Values estimated by a neural network for possibly hypothetical materials (not calculations)

When Co0.58Ni0.22B0.16Si0.04 metallic glass is calculated with ML-DFT (r2SCAN) (remark: a learned potential made the glass), the per-atom formation energy is 0.00 eV per atom.
When the (101) surface of CaPdAl in Pnma is calculated with ML-DFT (r2SCAN), the work function φ is 2.75 eV.
We ran ML-DFT (r2SCAN) on Si7GeC6N2 in C2, monoclinic and found that its bulk elastic modulus is 218 GPa.
When Mg on In's site in AgInS2 in Pna21 is calculated with ML-r²SCAN with HSE06 band edges (remark: further charges may be stable), the E(0/-) - E_VBM is 0.10 eV.